a Co₂MnSn(100) contact on cubic GeTe(100) was studied in ML-r²SCAN+rVV10 with HSE06 band edges (remark: this method failed a lab check), where its electron barrier equals 0.30 eV.
a Mo₅Si₃(100) contact on HgF₂(100) was studied in ML-r²SCAN+rVV10 with HSE06 band edges (remark: this method failed a lab check), where its electron barrier equals -0.09 eV.
Within ML-r²SCAN+rVV10 with HSE06 band edges, Fm-3m Ag(111) on Im-3 IrP3(110) (remark: this method failed a lab check) is found to have an electron barrier of 1.12 eV.
a Ni₅Ge₃(110) contact on Ge(100) was studied in ML-r²SCAN+rVV10 with HSE06 band edges (remark: this method failed a lab check), where its electron barrier equals 0.68 eV.
a Mo(100) contact on Mg₃P₂O₈(011) was studied in ML-r²SCAN+rVV10 with HSE06 band edges (remark: this method failed a lab check), where its electron barrier equals 2.32 eV.
Within ML-r²SCAN+rVV10 with HSE06 band edges, a TiSe₂(0001) contact on SiO₂(110) (I-42d) (remark: this method failed a lab check) is found to have an electron barrier of 3.45 eV.
Within ML-r²SCAN+rVV10 with HSE06 band edges, a TaS₂(0001) contact on rhombohedral Al₂O₃(0001) (remark: this method failed a lab check) is found to have an electron barrier of 5.58 eV.
Within ML-r²SCAN+rVV10 with HSE06 band edges, a Sb₂Te(0001) contact on SrO(100) (remark: this method failed a lab check) is found to have an electron barrier of 3.67 eV.
P-3m1 ZrTe2(0001) on Pnnm FeSe2(001) was studied in ML-r²SCAN+rVV10 with HSE06 band edges (remark: this method failed a lab check), where its electron barrier equals 1.22 eV.
P63/mmc Cr2AlC(0001) on Pmmm KAuO2(011) was studied in ML-r²SCAN+rVV10 with HSE06 band edges (remark: this method failed a lab check), where its electron barrier equals 1.18 eV.
a Cr₃Si(111) contact on Be₂C(111) was studied in ML-r²SCAN+rVV10 with HSE06 band edges (remark: this method failed a lab check), where its electron barrier equals 1.16 eV.
a Co₂MnSi(110) contact on rhombohedral BaTiO₃(11-20) was studied in ML-r²SCAN+rVV10 with HSE06 band edges (remark: this method failed a lab check), where its electron barrier equals 0.23 eV.
Within ML-r²SCAN+rVV10 with HSE06 band edges, an YSi(111) contact on RbLaSe₂(10-14) (remark: this method failed a lab check) is found to have an electron barrier of 0.69 eV.
a WSi₂(001) contact on KI(100) was studied in ML-r²SCAN+rVV10 with HSE06 band edges (remark: this method failed a lab check), where its electron barrier equals 2.51 eV.
Within ML-r²SCAN+rVV10 with HSE06 band edges, a LaRh₂(100) contact on Ca₂SnO₄(010) (remark: this method failed a lab check) is found to have an electron barrier of 0.75 eV.
a NiAl(110) contact on CaF₂(111) was studied in ML-r²SCAN+rVV10 with HSE06 band edges (remark: this method failed a lab check), where its electron barrier equals 3.17 eV.